Surrogate-model predictions

We ran estimated r2SCAN+rVV10 on a Nb5N6(10-10)/TiGa3(112) stack and found that its work of separation (WoS) is 3.1 J/m^2. We ran estimated r2SCAN+rVV10 on a Mg(10-11)/SrNbO3(010) stack and found that its work of separation (WoS) is 1.2 J/m^2. When a Rh(110)/BaSrTi2O6(100) [perovskite (110)] stack is calculated with estimated r2SCAN+rVV10 (remark: this method failed a lab check: work of separation), the work of separation (WoS) is 1.7 J/m^2. We ran estimated r2SCAN+rVV10 on a TiSi2(001) [Fddd]/Na2S(111) stack (remark: this method failed a lab check: work of separation) and found that its work of separation (WoS) is 0.9 J/m^2.